Neural-network predictions for real and hypothetical materials (not first-principles results)

## SrGeTeO6 in P-6c2, Ge and Te on each other's sites, charge: 0
ML-r2SCAN meta-GGA results
E_f (close antisite pair): 1.43 eV

## BaTiO3/La0.5Y0.5Al0.5Lu0.5O3, (001) orientation, at the in-plane lattice constant of BaSnO3
an ML model of a dielectric-dependent hybrid + spin-orbit coupling results
remark: this method failed a lab check
conduction band offset of La0.5Y0.5Al0.5Lu0.5O3 with respect to BaTiO3: 3.36 eV